Estimates, from a fitted model

Columns: ML-estimated bandgap [electron-volts]; ML-estimated Debye temperature [kelvin]
Na3Se1.12S0.88 2.13 280
K2PtSe2 1.56 192
HfS₀.₀₈Te₁.₉₂ 0.34 170
Al4Sn0.02Pb0.98Te3 1.13 193
Sm₂MnSr₀.₀₆Ca₀.₉₄O₆ 2.19 448
Zn₀.₇₆Hg₀.₂₄Te 1.29 195
K₂EuSiS₄ 2.49 234
Zn₀.₇Ni₀.₃Ga₂O₄ 4.10 537
Lu₂ZnS₄ 2.75 272
RbZnI₃ 3.83 112
CuTe₀.₇C₁.₃Cl₃N 2.61 165
Sb₂Te₀.₉O₀.₁Se₂ 0.53 179
AgGeCuHgS4 [I-4] 1.39 230
Eu₀.₉₇Ce₀.₀₃SmCuSe₃ 1.67 220
NiC₂(SAs)₂ 1.37 223
Ca₃SmRhO₆ [R3̄c, no. 167] 2.46 461
Mn0.04Zn0.96GaAlTe4 1.78 214
Cd0.4Zn0.6Se 2.18 227
TiSbRh 1.44 332
In0.4Ga3.6SiC4 1.95 517
Rb₂BaTa₂Se₁₁ 1.60 151
Ca₂MnO₂Cu₂Se₂ 1.83 269
Ge₀.₉₇Fe₀.₀₃Te [R3m, no. 160] 0.69 213
Li₁₀Gd₃AlH₂₂ 3.67 552